Estimated by a model fitted to DFT

We ran ML-estimated DFT-HSE06 on the (La_{Hf} + Br_{O}) complex in monoclinic HfO2 and found that its binding energy Eb (positive if bound) for neutral pair from neutral constituents is 5.2 eV.
When the (N_{i} + F_{As}) complex in zinc-blende GaAs is calculated with ML-estimated DFT-HSE06, the binding energy Eb (positive if bound) for (F_{As}-N_{i})⁺ from F_{As}²⁺ + N_{i}⁻ is 2.27 eV.
We ran surrogate DFT-HSE06 on the (Ta_{Al} + Hf_{Al}) complex in w-AlN and found that its binding energy Eb (positive if bound) for (Hf_{Al}-Ta_{Al})²⁺ from Hf_{Al}⁺ + Ta_{Al}⁺ is -0.19 eV.
We ran ML-estimated DFT-HSE06 on the (Si_{In} + F_{As}) complex in CuAu-I ordered InGaAs2 (atomically ordered alloy) and found that its binding energy Eb (positive if bound) for (F_{As}-Si_{In})⁻ from F_{As}⁰ + Si_{In}⁺ + 2 e⁻ is 0.71 eV.
We ran ML-DFT-HSE06 on the (N_{i} + Be_{C}) complex in diamond (C) and found that its binding energy Eb (positive if bound) for (Be_{C}-N_{i})⁺ from Be_{C}⁰ + N_{i}⁺ is 4.96 eV.
When the (Fe_{i} + Ti_{Ga}) complex in alpha-GaN is calculated with ML-DFT-HSE06, the binding energy Eb (positive if bound) for (Ti_{Ga}-Fe_{i})²⁺ from Ti_{Ga}⁺ + Fe_{i}⁺ is -0.36 eV.
We ran surrogate DFT-HSE06 on Fe on Si's site next to Zr on Si's site in α-quartz SiO2 (P3221) and found that its binding energy Eb (positive if bound) for n-type limit, EF = Ec is -0.3 eV.
When the (Mn_{Al} + Hf_{Al}) complex in alpha-Al2O3 is calculated with estimated DFT-HSE06, the binding energy Eb (positive if bound) for (Hf_{Al}-Mn_{Al})²⁺ from Hf_{Al}⁺ + Mn_{Al}⁺ is -0.23 eV.
We ran ML-DFT-HSE06 on the (V_{Hf} + Zn_{Zr}) complex in monoclinic HfZrO4 (Pc) (atomically ordered alloy) and found that its binding energy Eb (positive if bound) for EF = Ev + Eg/2 is -0.77 eV.
When the (Li_{i} + N_{O}) complex in cubic Cu2O (Pn-3m) is calculated with ML-estimated DFT-HSE06, the binding energy Eb (positive if bound) for (N_{O}-Li_{i})⁺ from N_{O}⁰ + Li_{i}⁺ is 0.22 eV.